These calculated values have been blurred a little, so none is exact

Q: What does approximate HSE06 give for a nearest-neighbor pair of Hf on the Al site and substitutional Hf on the Al sublattice in alpha-Al2O3 (space group R-3c)?
A: The reaction energy gain for Hf_Al(-1) + Hf_Al(-1) → Hf_Al–Hf_Al(-2) is 1.95 eV.

Task: estimate the approximate HSE06 result for the Sr_Hf-Sr_Hf complex in polar orthorhombic HfO2.
Answer: binding energy (positive if they attract) (Sr_Hf(-2) + Sr_Hf(0) → Sr_Hf–Sr_Hf(-2)) 0.42 eV

Q: What does approximate HSE06 give for the first-neighbour pair formed by the Zn_In substitutional defect and the Al_In substitutional defect in bixbyite In2O3 (space group Ia-3)?
A: The complex binding energy, Al_In(0) + Zn_In(-1) → Al_In–Zn_In(-1) is 0.32 eV.

Task: estimate the approximate HSE06 result for a C_Si substitution paired with a Na atom at an interstitial site in alpha-quartz SiO2 (remark: C_Si–Na_i can rearrange into a lower defect).
Answer: charge-conserving binding energy for C_Si(0) + Na_i(0) → C_Si–Na_i(0) 1.67 eV

Task: estimate the approximate HSE06 result for Mn substituting for Ga as a nearest neighbour of an extra Li atom between lattice sites in wurtzite GaN.
Answer: binding energy associated with Mn_Ga(+1) + Li_i(+1) → Mn_Ga–Li_i(+2) -0.11 eV

Task: estimate the approximate HSE06 result for a complex of a single O vacancy and the Mg-on-Hf substitution at nearest-neighbour separation in Hf0.5Zr0.5O2 in hafnia's polar orthorhombic form, with Hf and Zr in alternate (001) planes.
Answer: binding energy (positive if they attract) (Mg_Hf(-2) + v_O(+1) → Mg_Hf–v_O(-1)) 0.88 eV

Q: What does approximate HSE06 give for P on Si's site next to interstitial N in 4H-SiC (space group P63mc) (remark: N_i can rearrange into a lower defect)?
A: The fixed-charge binding energy for P_Si(+1) + N_i(-1) → P_Si–N_i(0) is 1.27 eV.